Source of all values: a machine-learned model estimating the named method's output, not calculations or measurements. Some random noise has been added.

Density functional theory with surrogate r²SCAN+rVV10 puts the film-substrate work of separation (including relaxation, with the impurity remaining on the surface where it is more stable) for a film of Cu(001) on baddeleyite-structured HfO<sub>2</sub>(-111) with B at an areal density of 9.2 nm^-2 at the interface (remark: this method failed a lab check: a work of adhesion's change between two substrates) at 1.13 J/m2.
For the Rh(001)/tetragonal zirconia-structured HfO<sub>2</sub>(001) boundary decorated with 1.1e15 O atoms per square centimetre (remark: not checked against measurements), we find the surrogate r2SCAN meta-GGA work of separation to be 0.31 J/m2.
With exchange and correlation described by surrogate r2SCAN meta-GGA, the relaxed separation work for an interface holding an amount of Zr equivalent to 0.45 ML between Pd(001) and Pd-terminated PdCoO<sub>2</sub>(0001) (remark: not checked against measurements) is about 3.3 J/m2.
Within the surrogate r²SCAN+rVV10 approximation, the relaxed work of adhesion for Ag(111) in contact with Mo<sub>5</sub>Si<sub>3</sub>(101) across an interface containing 2.9 atoms of Mg per square nanometre (remark: this method has passed no lab check, and failed one on pairs that react) takes the value 2.14 J/m2.
Result for Al(001) on MoSi<sub>2</sub>(001) with Mg impurities at 3.3e14 cm⁻² where the two meet (remark: this method has passed no lab check, and failed one on pairs that react), surrogate r²SCAN+rVV10 level, relaxed work of separation (cost per unit area of detaching the film, with the impurity on the more favourable face): 2.3 J/m2.
We consider a layer of Pb(111) on a substrate of HfGeO<sub>4</sub>(112) with Mn at 0.62 monolayer coverage sandwiched between them (remark: not checked against measurements), for which the surrogate r2SCAN meta-GGA relaxed interfacial work of separation is 1.01 J/m2.
The surrogate r2SCAN meta-GGA value of the film-substrate work of separation (including relaxation, with the impurity remaining on the surface where it is more stable) for Cd(0001) in contact with CoSi(110) across an interface containing 1/4 ML of S (remark: not checked against measurements) is 0.7 J/m2.
Applied to the interface between NiAl(110) and VB(101) containing 8.9e14 N atoms per square centimetre (remark: this method has passed no lab check, and failed one on pairs that react), surrogate r²SCAN+rVV10 gives the work of separation as 2.1 J/m2.
